Rough figures, taken from calculations and perturbed at random

1. 4H-SiC (P63mc), C on Si's site next to vanadium (V, which isn't a vacancy) on Si's site: approximate DFT-HSE06 pair binding energy (isolated defects minus complex) for Fermi level in the middle of the gap 0.09 eV
2. alpha-GaN, complex of Ca substituting for Ga and a missing N atom: approximate HSE06 binding energy (positive if they attract) (Ca_Ga(0) + v_N(+2) → Ca_Ga–v_N(+2)) 2.38 eV
3. w-AlN, Be_Al-Ge_Al complex: approximate HSE06 binding energy (positive if they attract) (between neutral defects) 4.69 eV
4. InGaZnO4 (P2/m), nearest-neighbour configuration of a single Sn atom replacing In and the V_O defect, an ordered alloy: approximate HSE06 binding energy of the pair in charge state +1 0.05 eV
5. alpha-quartz SiO2 (P3221), nearest-neighbor pair of a Cu_i interstitial and C at an O site: approximate HSE06 (remark: C_O–Cu_i(+3) may not be converged; the host may rearrange around C_O–Cu_i(+3)) complex binding energy with E_F at the valence band's top -2.91 eV
6. o-HfO2 (Pca21), Sc_Hf-Ta_Hf pair: approximate HSE06 stabilization energy of the pair in Sc_Hf(-1) + Ta_Hf(0) → Sc_Hf–Ta_Hf(-1) 0.03 eV
7. diamond cubic Si, Sb atom occupying a Si site paired with an extra, interstitial N atom: approximate HSE06 charge-conserving binding energy for Sb_Si(+1) + N_i(+1) → Sb_Si–N_i(+2) 0.34 eV
8. Hf0.5Zr0.5O2 in hafnia's polar orthorhombic form, with Hf and Zr in alternate (001) planes, vacancy left by a missing O atom and N occupying one O site side by side: approximate HSE06 (remark: a level of N_O–v_O may be missing) defect-pair binding energy for N_O(-1) + v_O(+1) → N_O–v_O(0) 0.43 eV
9. α-Al2O3, C on the O sublattice in the first coordination shell of C on the O sublattice: approximate HSE06 (remark: a level of C_O–C_O may be missing) binding energy (positive if they attract) (C_O(-1) + C_O(-1) → C_O–C_O(-2)) 1.26 eV
10. β-Ga2O3, first-neighbour pair formed by the Li_i defect and the Be-on-Ga substitution: approximate HSE06 binding energy for E_F pinned at the conduction band's bottom 1.18 eV